Neither calculated nor measured, every value below is a machine-learned model's estimate of what the named method would find. Some random noise has been added.

If ML-estimated DFT (r2SCAN) is used for an interstitial Pd atom at the interface that SiGe(100) forms with PdSn₃ (relaxed from COD 1536193) (remark: an idealized interface), the resulting interfacial dopant segregation energy is -1.75 eV.
Note that the ML-estimated DFT (r2SCAN) best-site segregation energy for the OsB₂ (relaxed from COD 1510804)/Ge(100) heterointerface hosting the Ag interstitial (remark: an idealized interface) is about -1.46 eV.
Result for the P-on-Si substitution at the plane of contact between ScCo (relaxed from COD 1523971) and Si(110) (remark: an idealized interface), ML-estimated DFT (r2SCAN) level, dopant segregation energy (best interface site relative to the semiconductor interior, negative if the interface is preferred): -1.86 eV.
Here the dopant segregation energy (positive if the dopant prefers the semiconductor interior to every interface site) for Cu at an interstitial site at the junction of Pd₅B₂ (relaxed from COD 1525620) and Si(111) (remark: an idealized interface) is given by ML-estimated DFT (r2SCAN) as -1.06 eV.
Entry for Sr on Ge's site next to interstitial B in zinc-blende SiGe (F-43m, an ordered alloy): ML-estimated hybrid DFT (HSE06) binding energy of the complex (neutral defects, energy released on pairing) = 3.5 eV.
For Sn(100) on WB(110) with 2/3 ML of S trapped beneath the film (remark: this method has passed no lab check, and failed one on pairs that react), we find the ML-estimated r2SCAN+rVV10 relaxed work of separation to be 0.5 J/m2.
Modelling TaN-terminated Ta₂N(112̄1) coated with Ag(111), with 7.8e14 atoms/cm² of S at the boundary (remark: this method has passed no lab check, and failed one on pairs that react) with ML-estimated r2SCAN+rVV10, one finds that the relaxed work of separation (impurity left on the energetically preferred surface) is about 0.9 J/m2.
The short answer is that the ML-estimated hybrid DFT (HSE06) E_bind (> 0 is attractive) for neutral defects for Mg incorporated on the Si sublattice complexed with the O vacancy in zircon-type HfSiO4 is 6.14 eV.
For the Eb (neutral defects, > 0 is attractive) for a substitutional Sc dopant adjacent to a substitutional Sc dopant in Si, the ML-estimated hybrid DFT (HSE06) value is 2.7 eV.
For a system consisting of a-Ti₀.₆Zn₀.₄O₁.₆ on SiGe(100) with an interstitial Pt atom at the interface (remark: an idealized interface; a learned potential made the glass), the ML-estimated DFT (r2SCAN) dopant segregation energy (best interface site relative to the semiconductor interior, negative if the interface is preferred) is -0.9 eV.
The short answer is that the ML-estimated hybrid DFT (HSE06) binding energy (energy released on pairing) for neutral pair from neutral constituents for the platinum-gallium pair (Pt_Si–Ga_Si) in Si (elemental silicon) is 0.2 eV.
Note on Zn at an interstitial site at the interface of Si(110) with an overlayer of PtSn₄ (remark: an idealized interface): segregation energy with ML-estimated DFT (r2SCAN) is -2.2 eV.
At the ML-estimated hybrid DFT (HSE06) level, the interstitial trapping energy (energy before capture minus energy after, neutral charge states throughout) for diamond-cubic Ge containing Ta at an interstitial site attached to the dopant-decorated vacancy In3V is 2.0 eV.
